These calculated values have been blurred a little, so none is exact.

With approximate r2SCAN meta-GGA, the segregation energy at the most favorable site for gold containing dissolved lead at 650 kelvin is -1.3 eV.
Question: For a substitutional S impurity at the O site neighboring F at an interstitial site (S_O–F_i) in baddeleyite-type HfO2 (remark: S_O–F_i(+6) can rearrange into a lower defect; S_O–F_i(+6) may not be converged; S_O–F_i can rearrange into a lower defect; the host may rearrange around S_O(+6); S_O(+6) may not be converged; the host may rearrange around F_i(0); F_i can rearrange into a lower defect), what is the binding energy E_b for S_O^{+6} + F_i^{0} ⇌ (S_O–F_i)^{+6} (energy released on pairing) in approximate r2SCAN meta-GGA? Answer: 1.31 eV.
Approximate HSE06 hybrid DFT segregation energy relative to bulk silicon for the Br interstitial at the interface between Si0.75Ge0.25 and the Si(110) substrate (1.19 × 10¹⁴ atoms per square centimeter) (remark: another sort of site lies lower; the alloy is an ordered stand-in): about -0.11 eV.
The approximate HSE06 hybrid DFT functional places the binding energy E_b for Fermi level at the valence band maximum (energy released on pairing) for C on P's site next to a vacancy of In in zinc-blende InP (F-43m) (remark: C_P–v_In(+3) can rearrange into a lower defect; C_P–v_In can rearrange into a lower defect; v_In(0) can rearrange into a lower defect; the host may rearrange around v_In(0); v_In can rearrange into a lower defect) at 2.6 eV.
Property: acceptor ionization energy (0/−1); system: a substitutional F impurity at the C site neighboring a substitutional vanadium impurity at the Si site in 4H-SiC (P6_3mc); approximate r2SCAN meta-GGA value: about 2.30 eV.
We consider the hexagonal BN(0001)/corundum-type Mg4Nb2O9(0001) heterojunction, for which the approximate r²SCAN+rVV10 with HSE06 band edges conduction band step from Mg4Nb2O9 to BN is about -0.2 eV.
In approximate HSE06 hybrid DFT, the E_seg (relative to bulk GaN) associated with the AlN/GaN(0001) heterojunction with an interfacial Cu interstitial (2.85 × 10¹⁴ atoms per square centimeter) is about 0.19 eV.
Within the approximate r2SCAN meta-GGA approximation, the E_rel (lowest found at r = 3.58 Å, q = 0, zero at the nearest pair) for C on N's site next to P on Si's site in β-Si3N4 (P63/m) takes the value about 1.0 eV.
Next is a substitutional F impurity at the O site neighboring a substitutional N impurity at the O site (FO–NO) in rhombohedral perovskite LaAlO3 (remark: the host may rearrange around F_O–N_O(+3); the host may rearrange around N_O(+2)), where approximate HSE06 hybrid DFT puts the binding energy E_b for F_O^{+1} + N_O^{+2} ⇌ (F_O–N_O)^{+3} (energy released on pairing) at 0.10 eV.
If you need the conduction band step from ZrNBr to BiBrTe for a bilayer with BiBrTe on top of ZrNBr, approximate r²SCAN+rVV10 with HSE06 band edges gives 0.22 eV.
[approximate r2SCAN meta-GGA] The E_rel (lowest found at r = 5.55 Å, q = 0, zero at the nearest pair) for a substitutional B impurity at the Si site neighboring a substitutional P impurity at the Si site (BSi–PSi) in zinc blende SiGe (F-43m, ordered alloy) (remark: B_Si–P_Si(0) can rearrange into a lower defect) is about -0.08 eV.
Modelling Ga migration by the vacancy mechanism in TaN (P-6m2, WC-type, on Ta's site, paired with a vacancy of Ta) with approximate r2SCAN meta-GGA, one finds that the highest transition state energy for dopant hopping is about 1.1 eV.
If approximate r²SCAN (VASP, relaxed) is used for a-Ti0.50Si0.50/Si interface model 21 with B_Si in plane 3 (site 1, 4 Si in the first shell), the resulting energy of segregation from the bulk is -0.4 eV.
Going by approximate r2SCAN meta-GGA, the segregation energy per point defect for a Σ5(310) grain boundary in Mo with O at interstitial site 1, C at interstitial site 3 and substitutional C at the tight site should be -1.38 eV.
If you need the valence band step from MgAl2S4 to ZrSe3 for a bilayer with MgAl2S4 on top of ZrSe3 (remark: this method failed a lab check: barrier for holes), approximate r²SCAN+rVV10 with HSE06 band edges gives 0.31 eV.
